Estimates from a network trained on simulations for possibly hypothetical materials (not calculations)

With an ML model of the study of a defect (r²SCAN, against HSE06's band edges), we obtain for Ag_Ti in orthorhombic Ti7Sn3O20 (Cmmm) (remark: further charges may be stable) a mid-gap defect formation energy in the most favourable chemical-potential limit of 2.52 eV. Calculations on V_Se in monoclinic Au2Al2TeSe3 (C2) (in the growth that favours it most) with ML-r²SCAN with HSE06 band edges (remark: further charges may be stable) yield an E_form (E_F at midgap) of 1.89 eV. With ML-r²SCAN with HSE06 band edges, we obtain for Li_Mg in tetragonal Sr2MgGe2O7 (P-421m) (in the growth that favours it most) (remark: further charges may be stable) an E_form (E_F at midgap) of 0.70 eV. Calculations on O_i in triclinic SrSi(PO4)2 (P-1) (in the growth that favours it most) with ML-r²SCAN with HSE06 band edges (remark: further charges may be stable) yield an E_form (E_F at midgap) of 2.70 eV. With ML-r²SCAN+rVV10 with HSE06 band edges, we obtain for Ac_Cu in orthorhombic CuAcS2 (Pnma) (in the growth that favours it most) (remark: further charges may be stable) an E_form (E_F at midgap) of 3.51 eV. With ML-r²SCAN with HSE06 band edges, we obtain for O_i in cubic Sr7CdO8 (Fm-3m) (in the growth that favours it most) (remark: further charges may be stable) an E_form (E_F at midgap) of 1.59 eV. Calculations on H_i in antiperovskite Sr3GeO (Pnma) (in the growth that favours it most) with ML-r²SCAN+rVV10 with HSE06 band edges (remark: further charges may be stable) yield an E_form (E_F at midgap) of 0.89 eV. Calculations on V_Ga in monoclinic GaC3N5 (P21/c) (in the growth that favours it most) with ML-r²SCAN with HSE06 band edges (remark: further charges may be stable) yield an E_form (E_F at midgap) of 3.36 eV. Calculations on Fe_Mg in tetragonal Mg2CdZnSe4 (I-42m) (in the growth that favours it most) with ML-r²SCAN+rVV10 with HSE06 band edges (remark: further charges may be stable) yield an E_form (E_F at midgap) of 0.26 eV. Calculations on Se_Te in trigonal TeSe (P3221) (in the growth that favours it most) with ML-r²SCAN+rVV10 with HSE06 band edges (remark: further charges may be stable) yield an E_form (E_F at midgap) of 0.06 eV. With ML-r²SCAN+rVV10 with HSE06 band edges, we obtain for Mg_i in orthorhombic Sr2CaP2 (Ibam) (in the growth that favours it most) (remark: further charges may be stable) an E_form (E_F at midgap) of 1.24 eV. With ML-r²SCAN with HSE06 band edges, we obtain for interstitial Ni in CaBiVO5 (P21/c) (in the growth that favours it most) (remark: further charges may be stable) an E_form (E_F at midgap) of 1.04 eV. Calculations on H_i in trigonal TiS2 (P-3m1) (in the growth that favours it most) with ML-r²SCAN+rVV10 with HSE06 band edges (remark: further charges may be stable) yield an E_form (E_F at midgap) of 0.80 eV. Calculations on Sr_K in monoclinic K6Si2O7 (P21/c) (in the growth that favours it most) with ML-r²SCAN with HSE06 band edges (remark: further charges may be stable) yield an E_form (E_F at midgap) of -0.50 eV. Calculations on a substitutional Dy impurity at the Ge site in Ge(SeO3)2 (Pa-3) (at the chemical potential limit most favorable to the defect) with ML-r²SCAN with HSE06 band edges (remark: further charges may be stable) yield an E_form (E_F at midgap) of 2.17 eV. With ML-r²SCAN with HSE06 band edges, we obtain for B_i in orthorhombic TlTaB2O6 (Pmn21) (in the growth that favours it most) (remark: further charges may be stable) an E_form (E_F at midgap) of 1.01 eV. Calculations on N on O's site in YTaO4 (Pnna) (in the growth that favours it most) with ML-r²SCAN with HSE06 band edges (remark: further charges may be stable) yield an E_form (E_F at midgap) of 1.54 eV. Calculations on H_i in hexagonal InP (P63mc) with an ML model of the study of a defect (r²SCAN+rVV10, against HSE06's band edges) (remark: further charges may be stable) yield a mid-gap defect formation energy in the most favourable chemical-potential limit of 1.73 eV. With ML-r²SCAN+rVV10 with HSE06 band edges, we obtain for interstitial Mg in BaYCuTe3 (Cmcm) (in the growth that favours it most) (remark: further charges may be stable) an E_form (E_F at midgap) of 1.76 eV. Calculations on N_O in monoclinic Ca3HfAl2O8 (C2/m) (in the growth that favours it most) with ML-r²SCAN with HSE06 band edges (remark: further charges may be stable) yield an E_form (E_F at midgap) of 1.55 eV. Calculations on F_Cs in rhombohedral Cs4NaGeWO3F9 (R3m) (in the growth that favours it most) with ML-r²SCAN with HSE06 band edges (remark: further charges may be stable) yield an E_form (E_F at midgap) of 1.99 eV. Calculations on Al_Ge in monoclinic BeAl2GeO6 (C2) (in the growth that favours it most) with ML-r²SCAN with HSE06 band edges (remark: further charges may be stable) yield an E_form (E_F at midgap) of 0.02 eV. Calculations on Si on Al's site in Ga2Al2As2O9 (Pbam) (in the growth that favours it most) with ML-r²SCAN with HSE06 band edges (remark: further charges may be stable) yield an E_form (E_F at midgap) of 0.72 eV. With ML-r²SCAN with HSE06 band edges, we obtain for Nb_U in monoclinic Pb2UO5 (C2/c) (in the growth that favours it most) (remark: further charges may be stable) an E_form (E_F at midgap) of 1.16 eV.